Approximate values from a learned model for possibly hypothetical materials:

[ML-r²SCAN] Sc5AuZn2 [Pbam, #55]: reflectance (633 nm) = 55.1 %
[ML-r²SCAN] TiMgSn [I4/mmm, #139]: reflectance (633 nm) = 47.8 %
[ML-r²SCAN] Sc2HfAl6 [P6/mmm, #191]: reflectance (633 nm) = 51.7 %
[ML-r²SCAN] Ru2PdPt3 [P4/mmm, #123]: reflectance (633 nm) = 78.4 %